Estimated by a model fitted to DFT

Q: What does estimated r2SCAN+rVV10 give for a hexagonal MoP(10-11)/face-centered cubic Pt(111) junction?
A: The work of separation is 4.19 J/m².

Q: What does estimated r2SCAN+rVV10 give for the Pd(111)/B-terminated Ta2B(001) interface (remark: this method has passed no lab check, and failed one on pairs that react)?
A: The work of separation is 4.38 J/m².

Q: What does estimated r2SCAN+rVV10 give for P42/mnm RuO2(100) on I-42d CuGaS2(110) (remark: this method failed a lab check: work of separation)?
A: The work of separation is 0.81 J/m².

Q: What does estimated r2SCAN+rVV10 give for an orthorhombic Ti6Ge5(010)/rhombohedral perovskite LaCuO3(11-20) junction?
A: The work of separation is 5.04 J/m².

Task: estimate the estimated r2SCAN+rVV10 result for Cmcm ScSi(010) on P6422 TaSi2(0001).
Answer: work of separation 3.2 J/m²

Q: What does estimated r2SCAN+rVV10 give for an orthorhombic Bi2MoO6(100)/B1 LiF(100) junction?
A: The work of separation is 0.47 J/m².

Task: estimate the estimated r2SCAN+rVV10 result for a L12-ordered CuAu3(110)/tetragonal PrOI(001) junction (remark: this method failed a lab check: work of separation).
Answer: work of separation 0.44 J/m²

Task: estimate the estimated r2SCAN+rVV10 result for a tetragonal TiGa3(112)/monoclinic Nb2Se3(10-1) junction.
Answer: work of separation 0.89 J/m²